Machine-learning estimates for possibly hypothetical materials (not simulated directly):

| compound | symmetry | case | method | remark | result |
|---|---|---|---|---|---|
| C24H20F2N2O4 | P-1, no. 2 | - | ML-r²SCAN+rVV10 | - | shear wave velocity 1.92 km s⁻¹ |
| Ti7Sn3O20 | Cmmm | - | ML-r²SCAN | - | electron density-of-states effective mass 1.79 m0 |
| K3Bi2NpTe6 | C2/m | - | ML-r²SCAN+rVV10 | - | Young's modulus E 42.2 GPa |
| PbNdMgOsO6 | P21 | - | ML-r²SCAN + SOC | - | spin splitting ΔCB 24.3 meV |
| Y4HgMo8IrS10 | Cm, no. 8 | - | ML-r²SCAN | - | current spin polarization -8 % |
| HfCo4P2 | P42/mnm, no. 136 | - | ML-r²SCAN | - | ε2^inter(1 eV) 39.0 |
| MgCdZnP2 | P3m1, no. 156 | - | ML-r²SCAN | - | estimated Eg^dir 1.25 eV |
| Cr2W2As3 | P-3m1, no. 164 | - | ML-r²SCAN | - | magnitude of the spin polarization at the Fermi level 0.7 % |
| CrSnFeO6 | P42nm, no. 102 | - | ML-r²SCAN+U | - | electron effective mass along [001] 7.7 m0 |
| Rb8As2Se | Immm, no. 71 | - | ML-r²SCAN+rVV10 shifted to the HSE06 gap | - | direct optical absorption coefficient α at λ = 589 nm 12.7 per μm |
| amorphous Zr74Si26 oxide | - | - | ML-r²SCAN+rVV10 | a learned potential made the glass | average bond length 2.040 Å |
| Bi2Te2S | P-1, no. 2 | - | ML-HSE | - | estimated energy gap including spin-orbit interaction 0.22 eV |
| ScTiZn5NiAu4 | P4bm, no. 100 | - | ML-r²SCAN | - | Young's modulus E 95 GPa |
| La20C3N10F7 | P2/m, no. 10 | - | ML-r²SCAN | - | bulk modulus under hydrostatic loading 100 GPa |
| In9Ni6PdAu2 | C2/m, no. 12 | - | ML-r²SCAN | - | magnitude of the spin polarization at the Fermi level 2.6 % |
| Ba4NiRe2O12 | R-3m, no. 166 | - | ML-r²SCAN+U | - | hole effective mass along the c axis 7.5 m0 |
| Li4Ca4Si2S5 | P-3m1 | - | ML-r²SCAN | - | net magnetization 0.000 μB/atom |
| Ba2LaSbSe6 | R-3, no. 148 | at 300 kelvin | ML-r²SCAN | - | median phonon lifetime (heat-carrying modes) 1.28 ps |
| MgHgS2 | P3m1, no. 156 | - | ML-r²SCAN | - | Debye temp. (from avg. phonon frequency) 370 K |
| AcScO2S | P4mm, no. 99 | missing S atom (V_{S}), in the growth limit that most favours this defect | ML-r²SCAN with HSE06 band edges | further charges may be stable | charge-state +1 formation energy (EF at the VB maximum) -1.67 eV |
| MgNi4O8 | R3m, no. 160 | - | ML-r²SCAN+U | - | me* in the ab plane 1.34 m0 |
| TlPu(SO4)2 | C2/m, no. 12 | - | ML-r²SCAN | - | cohesive energy 4.78 eV/atom |
| LiBaIrF6 | F-43m, no. 216 | - | ML-r²SCAN | - | estimated derivative of the band gap with respect to ln V -1.62 eV |
| In0.75Ga0.25As0.8125P0.1875/Ge interface, strained to GaAs (001) | - | - | ML-HSE06 + SOC | - | estimated band gap Eg of the second layer 0.70 eV |